Q: What does ML-r2SCAN+U and HSE06 give for CuCrCa2O6 (P21/c)?
A: The ionic part of the relative permittivity is 29.4.

Q: What does ML-r2SCAN+rVV10 give for Ga4H4CuIO2S (P-1)?
A: The density-of-states mass m_d* for holes is 3.88 m0.

Q: What does ML-r2SCAN+rVV10 give for WTaSe4 (P-3m1)?
A: The E_coh is 5.39 eV per atom.

Task: estimate the ML-r2SCAN+rVV10 shifted to the HSE06 gap result for YAgCs2Cl6 (P21/c).
Answer: Abbe number 40.0